1. SrHf0.75Sn0.25O3/PbHfO3 heterojunction, strained to SrTiO3 (001): an ML model of a dielectric-dependent hybrid + spin-orbit coupling (remark: this method failed a lab check) valence band offset E_v(SrHf0.75Sn0.25O3) − E_v(PbHfO3) -1.33 eV
2. PbZrO3/CaSnO3 on Ca0.5Pb0.5Zr0.5Hf0.5O3(001): an ML model of a dielectric-dependent hybrid + spin-orbit coupling (remark: this method failed a lab check) valence band offset E_v(PbZrO3) − E_v(CaSnO3) 1.51 eV
3. β-Ga2O3/β-Al0.25Ga1.75O3 on β-Al1.25In0.25Ga0.5O3(−201): an ML model of a dielectric-dependent hybrid + spin-orbit coupling (remark: this method failed a lab check) valence band offset E_v(β-Ga2O3) − E_v(β-Al0.25Ga1.75O3) 0.02 eV
4. KNb0.75Sb0.25O3/NaNb0.75Sb0.25O3 heterojunction, strained to AgNbO3 (001): an ML model of a dielectric-dependent hybrid + spin-orbit coupling (remark: this method failed a lab check) valence band offset E_v(KNb0.75Sb0.25O3) − E_v(NaNb0.75Sb0.25O3) -0.01 eV
5. Ca0.5Pb0.5SnO3/Ba0.5Pb0.5SnO3 heterojunction, strained to Ba0.5Sr0.5Zr0.5Ti0.5O3 (001): an ML model of a dielectric-dependent hybrid + spin-orbit coupling (remark: this method failed a lab check) valence band offset E_v(Ca0.5Pb0.5SnO3) − E_v(Ba0.5Pb0.5SnO3) 0.63 eV
6. LaAl0.5Sc0.5O3/Ba0.5Pb0.5Hf0.25Ti0.75O3 heterojunction, strained to SrTiO3 (001): an ML model of a dielectric-dependent hybrid + spin-orbit coupling (remark: this method failed a lab check) valence band offset E_v(LaAl0.5Sc0.5O3) − E_v(Ba0.5Pb0.5Hf0.25Ti0.75O3) -0.88 eV
7. β-(Al0.25Ga0.75)2O3/β-Al0.75In0.25GaO3 heterojunction, strained to β-Al1.5Ga0.5O3 (−201): an ML model of a dielectric-dependent hybrid + spin-orbit coupling (remark: this method failed a lab check) valence band offset E_v(β-Al0.5Ga1.5O3) − E_v(β-Al0.75In0.25GaO3) -0.16 eV
8. Sr0.5Pb0.5Hf0.25Ti0.75O3/PbTiO3 heterojunction, strained to La0.5Y0.5Al0.25Lu0.75O3 (001): an ML model of a dielectric-dependent hybrid + spin-orbit coupling (remark: this method failed a lab check) valence band offset E_v(Sr0.5Pb0.5Hf0.25Ti0.75O3) − E_v(PbTiO3) -0.23 eV
9. β-Al0.25In0.25Ga1.5O3/β-In0.5Ga1.5O3 on β-Al0.75Ga1.25O3(010): an ML model of a dielectric-dependent hybrid + spin-orbit coupling (remark: this method failed a lab check) valence band offset E_v(β-Al0.25In0.25Ga1.5O3) − E_v(β-In0.5Ga1.5O3) -0.04 eV
10. β-(Al0.75Ga0.25)2O3/β-AlIn0.5Ga0.5O3 heterojunction, strained to β-Al0.75In0.25GaO3 (−201): an ML model of a dielectric-dependent hybrid + spin-orbit coupling (remark: this method failed a lab check) valence band offset E_v(β-Al1.5Ga0.5O3) − E_v(β-AlIn0.5Ga0.5O3) -0.60 eV
11. β-Al0.75In0.25GaO3/β-(Al0.75Ga0.25)2O3 heterojunction, strained to β-Ga2O3 (−201): an ML model of a dielectric-dependent hybrid + spin-orbit coupling (remark: this method failed a lab check) valence band offset E_v(β-Al0.75In0.25GaO3) − E_v(β-Al1.5Ga0.5O3) 0.42 eV
12. Ca0.5Pb0.5Zr0.25Hf0.75O3/Ba0.5Ca0.5Zr0.25Hf0.75O3 heterojunction, strained to PbTiO3 (001): an ML model of a dielectric-dependent hybrid + spin-orbit coupling (remark: this method failed a lab check) valence band offset E_v(Ca0.5Pb0.5Zr0.25Hf0.75O3) − E_v(Ba0.5Ca0.5Zr0.25Hf0.75O3) 1.59 eV
13. NaNbO3/AgSbO3 on SrTiO3(001): an ML model of a dielectric-dependent hybrid + spin-orbit coupling (remark: this method failed a lab check) valence band offset E_v(NaNbO3) − E_v(AgSbO3) -0.79 eV
14. β-(Al0.75Ga0.25)2O3/β-(Al0.375Ga0.625)2O3 heterojunction, strained to β-Al1.25In0.25Ga0.5O3 (010): an ML model of a dielectric-dependent hybrid + spin-orbit coupling (remark: this method failed a lab check) valence band offset E_v(β-Al1.5Ga0.5O3) − E_v(β-Al0.75Ga1.25O3) -0.16 eV
15. β-(In0.25Ga0.75)2O3/β-Ga2O3 heterojunction, strained to β-In0.25Ga1.75O3 (−201): an ML model of a dielectric-dependent hybrid + spin-orbit coupling (remark: this method failed a lab check) valence band offset E_v(β-In0.5Ga1.5O3) − E_v(β-Ga2O3) 0.20 eV
16. CaZrO3/CaHfO3 heterojunction, strained to SrHf0.75Sn0.25O3 (001): an ML model of a dielectric-dependent hybrid + spin-orbit coupling (remark: this method failed a lab check) valence band offset E_v(CaZrO3) − E_v(CaHfO3) -0.04 eV
17. β-(Al0.375Ga0.625)2O3/β-Al0.25In0.5Ga1.25O3 heterojunction, strained to β-AlIn0.25Ga0.75O3 (001): an ML model of a dielectric-dependent hybrid + spin-orbit coupling (remark: this method failed a lab check) valence band offset E_v(β-Al0.75Ga1.25O3) − E_v(β-Al0.25In0.5Ga1.25O3) -0.27 eV
18. La0.5Bi0.5Lu0.5Y0.5O3/Ba0.5Pb0.5Zr0.5Sn0.5O3 heterojunction, strained to KTa0.25Nb0.75O3 (001): an ML model of a dielectric-dependent hybrid + spin-orbit coupling (remark: this method failed a lab check) valence band offset E_v(La0.5Bi0.5Lu0.5Y0.5O3) − E_v(Ba0.5Pb0.5Zr0.5Sn0.5O3) 0.78 eV
19. β-Ga2O3/β-(Al0.75Ga0.25)2O3 heterojunction, strained to β-Al2O3 (−201): an ML model of a dielectric-dependent hybrid + spin-orbit coupling (remark: this method failed a lab check) valence band offset E_v(β-Ga2O3) − E_v(β-Al1.5Ga0.5O3) 0.43 eV
20. KTa0.5Sb0.5O3/LaScO3 heterojunction, strained to LaScO3 (001): an ML model of a dielectric-dependent hybrid + spin-orbit coupling (remark: this method failed a lab check) valence band offset E_v(KTa0.5Sb0.5O3) − E_v(LaScO3) -0.31 eV
21. Ba0.5Sr0.5Sn0.25Ge0.75O3/Ba0.5Sr0.5Sn0.25Ti0.75O3 heterojunction, strained to KTaO3 (001): an ML model of a dielectric-dependent hybrid + spin-orbit coupling (remark: this method failed a lab check) valence band offset E_v(Ba0.5Sr0.5Sn0.25Ge0.75O3) − E_v(Ba0.5Sr0.5Sn0.25Ti0.75O3) 0.11 eV
22. Ca0.5Pb0.5Zr0.25Ti0.75O3/PbTiO3 heterojunction, strained to BiAl0.25Sc0.75O3 (001): an ML model of a dielectric-dependent hybrid + spin-orbit coupling (remark: this method failed a lab check) valence band offset E_v(Ca0.5Pb0.5Zr0.25Ti0.75O3) − E_v(PbTiO3) 0.05 eV
23. La0.5Y0.5ScO3/KNb0.75Sb0.25O3 on Ba0.5Pb0.5TiO3(001): an ML model of a dielectric-dependent hybrid + spin-orbit coupling (remark: this method failed a lab check) valence band offset E_v(La0.5Y0.5ScO3) − E_v(KNb0.75Sb0.25O3) 0.17 eV
24. β-Al0.25In0.5Ga1.25O3/β-AlIn0.25Ga0.75O3 heterojunction, strained to β-Al0.75Ga1.25O3 (001): an ML model of a dielectric-dependent hybrid + spin-orbit coupling (remark: this method failed a lab check) valence band offset E_v(β-Al0.25In0.5Ga1.25O3) − E_v(β-AlIn0.25Ga0.75O3) 0.37 eV
25. KNbO3/Ba0.5Ca0.5Hf0.75Ti0.25O3 heterojunction, strained to PbZr0.25Ti0.75O3 (001): an ML model of a dielectric-dependent hybrid + spin-orbit coupling (remark: this method failed a lab check) valence band offset E_v(KNbO3) − E_v(Ba0.5Ca0.5Hf0.75Ti0.25O3) 0.31 eV
26. β-Al1.25Ga0.75O3/β-Ga2O3 on β-Ga2O3(−201): an ML model of a dielectric-dependent hybrid + spin-orbit coupling (remark: this method failed a lab check) valence band offset E_v(β-Al1.25Ga0.75O3) − E_v(β-Ga2O3) -0.26 eV
27. β-Ga2O3/β-Al1.25In0.5Ga0.25O3 heterojunction, strained to β-Al0.25Ga1.75O3 (010): an ML model of a dielectric-dependent hybrid + spin-orbit coupling (remark: this method failed a lab check) valence band offset E_v(β-Ga2O3) − E_v(β-Al1.25In0.5Ga0.25O3) 0.12 eV
28. β-Al0.5In0.5GaO3/β-Al0.5In0.25Ga1.25O3 heterojunction, strained to β-Al0.5In0.5GaO3 (001): an ML model of a dielectric-dependent hybrid + spin-orbit coupling (remark: this method failed a lab check) valence band offset E_v(β-Al0.5In0.5GaO3) − E_v(β-Al0.5In0.25Ga1.25O3) 0.08 eV
29. β-Al0.25In0.25Ga1.5O3/β-(Al0.75In0.25)2O3 heterojunction, strained to β-Al0.75In0.5Ga0.75O3 (001): an ML model of a dielectric-dependent hybrid + spin-orbit coupling (remark: this method failed a lab check) valence band offset E_v(β-Al0.25In0.25Ga1.5O3) − E_v(β-Al1.5In0.5O3) 0.34 eV
30. β-Al0.75Ga1.25O3/β-Al1.25In0.25Ga0.5O3 on β-Al1.25Ga0.75O3(010): an ML model of a dielectric-dependent hybrid + spin-orbit coupling (remark: this method failed a lab check) valence band offset E_v(β-Al0.75Ga1.25O3) − E_v(β-Al1.25In0.25Ga0.5O3) 0.15 eV
31. Sr0.5Ca0.5SnO3/LaInO3 heterojunction, strained to LaAl0.5Sc0.5O3 (001): an ML model of a dielectric-dependent hybrid + spin-orbit coupling (remark: this method failed a lab check) valence band offset E_v(Sr0.5Ca0.5SnO3) − E_v(LaInO3) -1.00 eV
32. β-Al0.25In0.5Ga1.25O3/β-Al0.75In0.5Ga0.75O3 heterojunction, strained to β-Ga2O3 (010): an ML model of a dielectric-dependent hybrid + spin-orbit coupling (remark: this method failed a lab check) valence band offset E_v(β-Al0.25In0.5Ga1.25O3) − E_v(β-Al0.75In0.5Ga0.75O3) 0.10 eV